Zr2Tm2GeB6 in P-6m2, no. 187
functional: ML-r²SCAN
cohesive energy: 6.39 eV/atom

SrScNi2 in Amm2, no. 38
functional: ML-r²SCAN
plasmonic quality −ε1/ε2 at 633 nm: 0.12